formula & space group & functional & result \\
\hline
Ba2NiAl2RhTl2In2(11-2) surface & No. 6 & ML-RPBE & ΔE_S (RPBE) -1.71 eV \\
Mn5CrO12(10-1) surface & No. 12 & ML-RPBE & ΔE_H (RPBE) -1.28 eV \\
VGaGe(010) surface & No. 63 & ML-r²SCAN & Ead of H using r²SCAN 0.04 eV \\
CrY3(112) surface & No. 139 & an ML model of the study of adsorption in HSE06 (starting from r2SCAN+rVV10's structures) & ΔE_O* (HSE06) -3.41 eV \\